Machine-learning estimates (not first-principles results)

## Cu3Au(111) on Hf-ended SrHfO3(101) (orthorhombic perovskite structure)
ML-r2SCAN+rVV10 with HSE06 band edges results
electron barrier height: 2.77 eV

## crystalline V3NbTa4 on amorphous HfO2
ML-r²SCAN results
remark: a learned potential made the glass; this method failed a lab check
effective work function (EWF): 3.78 eV

## monolayer WS2 on Nb2CS2
ML-r2SCAN+rVV10 with HSE06 band edges results
remark: this method failed a lab check
electron barrier height: 1.76 eV

## amorphous 86.4GeO2-13.6B2O3 (mol%)
ML-r2SCAN+rVV10 results
remark: a learned potential made the glass
material density: 3.30 g cm⁻³

## amorphous SiO2/HfO2 with an oxide layer of 75% La and 25% Lu
ML-r²SCAN results
remark: a learned potential made the glass; this method failed a lab check; the HfO2 is largely crystalline
gate threshold voltage shift: -0.544 V

## K0.5Na0.5TaO3–strontium stannate heterointerface, pseudomorphic on BaSn0.5Ti0.5O3(001)
an ML model of a dielectric-dependent hybrid + spin-orbit coupling results
remark: this method failed a lab check
valence band discontinuity ΔE_v (positive if higher in K0.5Na0.5TaO3): 0.54 eV

## Sr3H10N2O5 [Pna21]
ML-r2SCAN+rVV10 results
hole mass: 12.9 m_e

## amorphous SiO2/HfO2 with a mixed-oxide dipole layer (50% Nb, 50% Lu, 3.6×10¹⁴ cations/cm²)
ML-r²SCAN results
remark: a learned potential made the glass; this method failed a lab check; the HfO2 is largely crystalline
gate threshold voltage shift: -0.064 V

## ScOsSb4 [P21/c]
ML-r²SCAN results
ΔH_f: -0.33 eV atom⁻¹

## ordered Ba0.875Sr0.125ZnSb2(110) slab [P4mm, No. 99]
ML-r2SCAN+rVV10 results
surface energy γ: 0.63 J m⁻²

## BaYBi [I4/mmm, No. 139]
ML-r2SCAN+rVV10 results
ΔH_f: -0.88 eV atom⁻¹

## SrNi2SnRu3Pt3 [R3m, No. 160]
ML-r²SCAN results
Drude plasma energy ħΩ_p: 3.22 eV

## Ba3Sr2Ta4O15 [P-3m1]
ML-r²SCAN results
predicted band gap: 3.40 eV

## Rb2SiTe3 [P21/c], temperature: 300
ML-r2SCAN+rVV10 results
direction-averaged phonon thermal conductivity of the isotopically pure crystal at room temperature from the Boltzmann transport equation with r2SCAN: 0.279 W m⁻¹ K⁻¹

## Cu4TiTe4 [P-43m, No. 215]
ML-r2SCAN+rVV10 results
remark: without LO-TO splitting
highest Γ-point phonon frequency: 282 1/cm

## ordered BeCd0.875Zn0.125Sn2As4 [P-4, No. 81]
ML-r2SCANh results
ΔH_f: -0.23 eV atom⁻¹

## W3Ti on a zirconia substrate, interfacial oxygen 7 nm⁻²
ML-r²SCAN results
remark: a learned potential made the glass; this method failed a lab check
effective work function (EWF): 4.07 eV

## CuSc2O4(10-11) slab [R-3, No. 148]
ML-r2SCAN+U results
surface energy γ: 1.25 J m⁻²

## K0.5Ag0.5TaO3–BaZr0.5Sn0.5O3 heterointerface, pseudomorphic on BaHf0.5Sn0.5O3(001)
an ML model of a dielectric-dependent hybrid + spin-orbit coupling results
remark: this method failed a lab check
conduction band discontinuity ΔE_c (positive if higher in BaZr0.5Sn0.5O3): 2.51 eV

## H2GeO3 [P212121, No. 19], vacancy-mediated hydrogen self-diffusion, ion charge: 1, path: the easiest
ML-r2SCAN on a learned potential's paths results
migration barrier: 0.68 eV

## Au3Nb on amorphous Al2O3
ML-r²SCAN results
remark: a learned potential made the glass
unrelaxed W_sep: 0.67 J m⁻²

## BiRu on an alumina substrate
ML-r²SCAN results
remark: a learned potential made the glass; this method failed a lab check
effective work function (EWF): 4.23 eV

## Hf3Ga on an alumina substrate, interfacial oxygen 4.5 nm⁻²
ML-r²SCAN results
remark: a learned potential made the glass
unrelaxed W_sep: 2.90 J m⁻²

## SiO2/HfO2 (amorphous, oxide dipole layer with In/Gd = 50/50)
ML-r²SCAN results
remark: a learned potential made the glass; this method failed a lab check; the HfO2 is largely crystalline
gate threshold voltage shift: -0.289 V